crystal, symmetry, case, method, remark, result
W7VN8, Fm-3m, "neutral N vacancy, N-rich", ML-r2SCAN meta-GGA, -, defect formation energy 0.40 eV
triclinic SrLaGaSe₄, "P1, triclinic", "(0 1 1̄) facet, from the bulk band edges", ML-HSE06 hybrid DFT, -, ionization potential 5.26 eV
Be5S3Se2, I-4m2, (100) surface, ML-r2SCAN+rVV10, -, surface energy 0.78 J/m²
hexagonal Sm₂WN₄, "P6₃/mmc, hexagonal", -, ML-r2SCAN meta-GGA, 4f levels left out, predicted band gap 1.88 eV
MgLa contact to c-BN(001), -, -, ML-r2SCAN with HSE06 band edges, this method failed a lab check, electron barrier 3.43 eV
cubic Ca₃Al₂Si₃O₁₂, "Ia3̄d, cubic", magnesium substitutional on aluminum, ML-r2SCAN with HSE06 band edges, further charges may be stable, transition level above valence band (0/-1) 1.43 eV
Nd6CuTe2O13Cl5, P-1, (100) surface, ML-r2SCAN+rVV10, -, surface energy 0.60 J/m²
monoclinic Tm₂O₃, -, -, ML-r2SCAN meta-GGA, without LO-TO splitting, top optical phonon 631 cm⁻¹